{"compound": "MnSi₂SnO₆", "space_group": "C2/c", "system": "at T = 300 K", "method": "ML-r²SCAN+U", "κ_lat without phonon-isotope scattering [W m⁻¹ K⁻¹]": 3.03}
{"compound": "Ni₃Mo₂O₈(TeO₃)", "space_group": "C2/m", "system": "at T = 300 K", "method": "ML-r²SCAN+U", "κ_lat without phonon-isotope scattering [W m⁻¹ K⁻¹]": 4.9}
{"compound": "K7Ba2Sn6Se12I5", "space_group": "C2/c", "system": "temperature: 300", "method": "ML-r2SCAN", "directionally averaged lattice thermal conductivity κl at room temperature for a monoisotopic composition (Peierls–Boltzmann equation, r2SCAN) [W m⁻¹ K⁻¹]": 0.281}
{"compound": "Cd₂P₂Se₆ (cadmium phosphorus triselenide)", "space_group": "R3̄", "system": "at T = 300 K", "method": "ML-r²SCAN+rVV10", "κ_lat without phonon-isotope scattering [W m⁻¹ K⁻¹]": 1.42}
{"compound": "Zn₂YPN₄", "space_group": "Pmn2₁", "method": "ML-r2SCAN", "directionally averaged lattice thermal conductivity κl at room temperature for a monoisotopic composition (Peierls–Boltzmann equation, r2SCAN) [W m⁻¹ K⁻¹]": 11.0}
{"compound": "Sr4Mg2Te3Se3", "space_group": "C2/m", "method": "ML-r²SCAN+rVV10", "directionally averaged lattice thermal conductivity κl at room temperature for a monoisotopic composition (Peierls–Boltzmann equation, r2SCAN) [W m⁻¹ K⁻¹]": 2.26}
{"compound": "ZnGa₂SiAs₄", "space_group": "I4̄2m", "system": "at T = 300 K", "method": "ML-r2SCAN", "κ_lat without phonon-isotope scattering [W m⁻¹ K⁻¹]": 25.6}
{"compound": "NdZnPO", "space_group": "P4/nmm", "system": "temperature: 300", "method": "ML-r2SCAN", "directionally averaged lattice thermal conductivity κl at room temperature for a monoisotopic composition (Peierls–Boltzmann equation, r2SCAN) [W m⁻¹ K⁻¹]": 8.9}